Task: estimate the ML model of a dielectric-dependent hybrid + SOC result for Sr0.5Pb0.5SnO3/SrZrO3 on K0.5Ag0.5TaO3(001) (remark: this method failed a lab check).
Answer: electron barrier from the first layer into the second 1.53 eV

Q: What does ML-r2SCAN meta-GGA give for CaGa2SiO6 [C2/c]?
A: The static dielectric constant is 9.0.

Q: What does an ML model of the study of adsorption in HSE06 (starting from r2SCAN's structures) give for Al2Ca4O11Si2(101) [Cc]?
A: The adsorption energy of H by HSE06 is 0.45 eV.

Task: estimate the ML-r2SCAN+rVV10 result for CdMgSb4 [F222].
Answer: predicted band gap 0.69 eV

Q: What does ML-r2SCAN meta-GGA give for Pt9Rh9Ta4Y2 [C2/m]?
A: The predicted band gap is 0.00 eV.

Task: estimate the ML-HSE06 + SOC result for the AlGaAs (Al fraction 0.3125)–In0.0625Al0.375Ga0.5625As0.1875P0.8125 heterointerface on a (001) AlAs0.125P0.875 substrate (remark: this method failed a lab check).
Answer: electron barrier from the first layer into the second -0.16 eV

Task: estimate the ML-HSE06 + SOC result for the InGaAs (In fraction 0.9375)–InAlSb (In fraction 0.4375) heterointerface on a (001) ZnTe substrate (remark: this method failed a lab check).
Answer: electron barrier from the first layer into the second 1.32 eV

Task: estimate the ML-r2SCAN+rVV10 result for BH5C4NO [P21/c] (remark: without LO-TO splitting).
Answer: highest zone-center phonon 3346 cm⁻¹